A fitted model's guesses for real and hypothetical materials (not simulated directly).

According to ML-r2SCAN, Pd3Re on amorphous SiO2 (remark: a learned potential made the glass; this method failed a lab check) has an effective work function of the metal on the dielectric of 4.5 eV.
According to ML-r2SCAN+rVV10 with HSE06 band edges, the SrCl2(111)/CaZn2As2(0001) interface has an Ev(SrCl2) - Ev(CaZn2As2) of -4.1 eV.
According to ML-r2SCAN+rVV10, In2Te2S [No. 160] (at T = 300 K) has a κL (isotopically pure) of 2.2 W m⁻¹ K⁻¹.
According to ML-r2SCAN+rVV10 with HSE06 band edges, a S-on-C antisite in Ca6Pb2C2S9O [No. 26] (at the allowed chemical potentials that minimize its formation energy) (remark: further charges may be stable) has a defect formation energy E^f for a mid-gap Fermi level of 1.6 eV.
According to ML-r2SCAN, a neutral La vacancy in LaNbO4 [Pnna] (La-rich) has a defect formation energy of 14.0 eV.
According to ML-r2SCAN+rVV10 with HSE06 band edges, P-3m1 Sb2Te(0001) on Fm-3m Rb2PbCl6(111) (remark: this method failed a lab check) has a barrier height ΦBn of 0.2 eV.
At the ML-DD-r2SCANH with spin-orbit coupling level, BeTiGe3O9 [I-4] shows an estimated band gap Eg of 7.8 eV.
According to ML-r2SCAN, a-MoAl (atomic ratio Mo:Al = 62:38) (remark: a learned potential made the glass) has a ρ of 7.5 g/cc.